Estimated by a model fitted to DFT

We ran ML-predicted HSE06 on a complex of Ti at an In site and an Y_In substitution in bixbyite In2O3 (space group Ia-3) and found that its binding energy in the neutral charge state is 0.1 eV. We ran ML-estimated HSE06 on the Hf_O-Mo_Hf complex in monoclinic HfO2 (space group P21/c) and found that its binding energy (positive if they attract) (Hf_O(0) + Mo_Hf(-1) → Hf_O–Mo_Hf(-1)) is 2.37 eV. We ran surrogate HSE06 on vanadium in an interstitial position neighboring C-site S in 4H-silicon carbide and found that its binding energy E_b (positive = bound) for (S_C-vanadiumᵢ)⁺¹ formed from S_C⁺¹ + vanadiumᵢ⁰ is 1.33 eV. When the nearest-neighbour configuration of the Si_Ga substitutional defect and interstitial Li in wurtzite GaN is calculated with ML-estimated HSE06, the pair binding energy at total charge +2 is -0.5 eV. When a nearest-neighbor pair of interstitial oxygen and an extra, interstitial manganese atom in silicon is calculated with surrogate HSE06, the binding energy (attraction positive) for Mn_i(+2) + O_i(0) → Mn_i–O_i(+2) is 0.62 eV. When a vanadium interstitial neighboring a substitutional Sn impurity at the Al site in alpha-aluminum(III) oxide (space group R-3c, no. 167) is calculated with estimated HSE06, the pair binding energy for neutral pair from neutral constituents (isolated defects minus complex) is 2.24 eV. When a single C interstitial immediately neighbouring P at a site normally held by Si in alpha-quartz SiO2 is calculated with ML-estimated HSE06, the binding energy (positive if they attract) (Fermi level at the conduction band's bottom) is 0.14 eV. When substitutional boron on the hafnium sublattice paired with a hydrogen atom at an interstitial site in HfZrO4 (space group Pc) (an ordered alloy) is calculated with estimated HSE06, the binding energy (positive if they attract) (B_Hf(-1) + H_i(+1) → B_Hf–H_i(0)) is 1.3 eV. When Ag on Ga's site next to Zr on Zn's site in crystalline InGaZnO4, with Ga and Zn ordered in rows is calculated with ML-predicted HSE06, the pair binding energy at total charge +1 is 0.91 eV.